All values below are estimates from a machine-learned model of what the named method would give, not calculations or measurements. Some random noise has been added.

The pairwise binding energy that surrogate hybrid DFT (HSE06) assigns to a pair of adjacent defects in single-layer WS₂ comprising Y occupying one W site and Br on the S sublattice (remark: all defects neutral) is about 2.3 eV.
The association energy (positive = bound) for neutral pair from neutral constituents obtained with surrogate hybrid DFT (HSE06) for H$_\text{O}$-W$_\text{Sr}$ in antiferrodistortive strontium titanate is 1.5 eV.
The best-site segregation energy for the NbGe₂ (CrSi2 type)/Si(100) interface with an extra Na atom between lattice sites (remark: an idealized interface), according to surrogate DFT (r2SCAN), is about -1.4 eV.
The short answer is that the surrogate DFT (r2SCAN) segregation energy per atom (most stable interface position minus a position inside the semiconductor) for the Lu/SiGe(110) interface with a single B atom replacing Si (remark: an idealized interface) is -1.0 eV.
The surrogate DFT (r2SCAN) data give the segregation energy (energy change on moving the dopant from inside the semiconductor to its most stable interface site) for an extra Ag atom between lattice sites at the buried interface of a-ScTaO₄-covered Si(100) (remark: an idealized interface; a learned potential made the glass) as -1.7 eV.
For reference, the surrogate hybrid DFT (HSE06) binding energy (positive if they attract) (between neutral defects) for the In_Cd-W_i complex in cubic CdTe is about 0.88 eV.
